# Predictions of a model fitted to DFT for known or invented materials (not simulated directly)

| formula | symmetry | theory | enthalpy of formation [eV atom⁻¹] |
|---|---|---|---|
| Fe1 Ge3 Mn3 | #6 | ML-r2SCANh | -0.11 |
| Au1 La1 S3 Sr1 | #2 | ML-r2SCAN+rVV10 | -1.82 |
| Mg2MnAl2Ni3 | P-1 | ML-r2SCAN meta-GGA | -0.31 |
| Cu2 Ge1 O3 | #2 | ML-r2SCAN meta-GGA | -1.08 |